formula, space group, case, functional, remark, result
SiC (carborundum), P3m1, "Ir(Si), at the chemical potential limit most favorable to the defect", ML-r2SCAN with HSE06 band edges, further charges may be stable, formation energy ΔEf with the Fermi level at the center of the bandgap 4.5 eV
Rh₃NbGaGe₇, Pmm2, (001) face, ML-RPBE, -, DFT (RPBE) adsorption energy for H* 0.0 eV
SrLiAs, P6₃/mmc, "Va(Li), at the chemical potential limit most favorable to the defect", ML-r2SCAN with HSE06 band edges, further charges may be stable, formation energy ΔEf with the Fermi level at the center of the bandgap 0.1 eV
amorphous Sb22Sn14Te64, -, -, ML-r2SCAN+rVV10, a learned potential made the glass, density ρ 6.0 g/cm³
CdSe/GaSb on Zn0.375Cd0.625Se(001), -, -, ML-HSE06 with spin–orbit coupling, this method failed a lab check, hole barrier from CdSe into GaSb -1.5 eV
TaNbMoFe, F4̄3m, (110) face, ML-r²SCAN, -, specific surface energy 2.7 J m-2
Sr4AgSb2Au, Cm, -, ML-HSE06, -, ion-clamped dielectric constant 11
NiCuAs, P4/nmm, -, ML-r²SCAN, -, predicted Eg 0.0 eV
Al9Si4O2, P-3c1, -, ML-r²SCAN, -, B0 102 GPa
Rh2Ge on InAlP2(110), -, -, ML-r²SCAN, -, interfacial energy σ 0.4 J m-2
BaSrLi2Sc2F12, P-31c, -, ML-r²SCAN, -, average electron effective mass 28 m0
U₆AsO₃, P2₁/m, (103̄) face, ML-r²SCAN, -, work function 3.1 eV